Output of a DFT surrogate for possibly hypothetical materials.

Formula	Symmetry	Functional	Predicted band-gap energy [eV]
Rh2TiGa	#123	ML-r²SCAN	0.00
NaTlAs2Gd2O8	#4	ML-r²SCAN+rVV10	3.79
Cu9Bi4As8O18F18	#14	ML-r²SCAN	1.19
Cu3TaTe2Se2	#35	ML-r²SCAN+rVV10	1.32